Approximate values from a learned model for materials that may not exist:

At the ML-r²SCAN+rVV10 level, As2 B3 Nb9 S1 (Pnnm, orthorhombic) shows a plasma frequency ωp of 2.59 eV.

At the ML-r²SCAN+rVV10 level, Hf2 Sb3 Te1 (Cm, monoclinic) shows an estimated bandgap energy of 0.00 eV.

At the ML-r²SCAN+rVV10 level, Cl3 Hg2 K1 O3 S1 (Cmc21, orthorhombic) shows an electron effective mass of 0.86 m₀.

At the ML-DFT (r2SCAN) level, BaTi(PO4)2 (C2/m) shows a valence-band hole effective mass of 3.17 m₀.

According to ML-RPBE, Ba2 Cu5 S7(111) surface (C2, monoclinic) has an E_surf of 0.21 J/m2.

According to ML-DFT (r2SCAN), Au1 Ca1 Rh1 Si2 (I-4m2, tetragonal) has a ΔEf of -0.70 eV per atom.

According to ML-DFT (r2SCAN), Y2ScTiAs8 (P6/mmm) has a bulk elastic modulus of 86 GPa.

At the ML-DFT (r2SCAN) level, Li1 N1 S25 Ta4 V9 (P3, trigonal) shows a G-modulus of 21.5 GPa.

According to ML-DFT (r2SCAN), the (100) surface of Pr2Sn4O11 (C2/c) has an E_surf of 1.08 J/m2.

At the ML-r²SCAN+rVV10 level, a-NbTiLaOx (Nb:Ti:La = 39:38:23) (remark: a learned potential made the glass) shows a formation energy of -3.26 eV per atom.

According to ML-DFT (r2SCAN), Sc dissolved in Al at 400 K has a grain-boundary segregation free energy ΔG_seg of -0.40 eV.

According to ML-r²SCAN+rVV10, potassium hexaiodotellurate(IV) (P21/c, monoclinic) has an electron effective mass of 0.74 m₀.

According to ML-r²SCAN+rVV10 with HSE06 band edges, substitutional nickel on the iron site (Ni_Fe) in Ag2 Fe1 Ge1 Li1 Se6 Sm1 (R3m, rhombohedral) (remark: further charges may be stable; 4f levels left out) has a (0/-1) defect level above the top of the valence band of 0.69 eV.

At the ML-r²SCAN+U level, cupric molybdate(11-1) surface (P2/c, monoclinic) shows a valence band maximum below the vacuum level of 7.49 eV.

At the ML-DFT (r2SCAN) level, a single scandium impurity atom in elemental tin (I41/amd, tetragonal) shows an E_sol relative to the pure solute element of -0.62 eV.

At the ML-r²SCAN with HSE06 band edges level, the Si(100)/YNi3 interface (remark: this method failed a lab check) shows an n-type Schottky barrier of 0.30 eV.

According to ML-DFT (r2SCAN), Ca3Au3Cr (C2/m) has an estimated bandgap energy of 0.00 eV.

At the ML-DFT (r2SCAN) level, a neutral vacancy on the iron sublattice (V_Fe) in ferrous telluride (P4/nmm, tetragonal) (Fe-rich growth conditions) shows a defect formation enthalpy ΔHf of 0.37 eV.

At the ML-r²SCAN+D3 level, amorphous As48Se52 (remark: a learned potential made the glass) shows a formation energy of 0.00 eV per atom.

At the ML-DFT (r2SCAN) level, Cu1 Mg13 Sr3 Y1 (I4mm, tetragonal) shows a plasma frequency ωp of 3.69 eV.

According to ML-r²SCAN+rVV10, BaPtH3 (C2/c) has an estimated bandgap energy of 1.53 eV.

According to ML-r²SCAN with HSE06 band edges, Nb2Se3 on 3C-SiC(001) (remark: this method failed a lab check) has an n-type Schottky barrier of 0.24 eV.

According to ML-hybrid DFT (HSE06), a vacancy on the oxygen sublattice (V_O) in O15 Pd5 Sr6 (C2, monoclinic) (remark: further charges may be stable) has a (0/-1) defect level above the top of the valence band of 1.55 eV.

According to ML-DFT (r2SCAN), Pt8 Rb1 Sr3 (R3m, rhombohedral) has an estimated bandgap energy of 0.00 eV.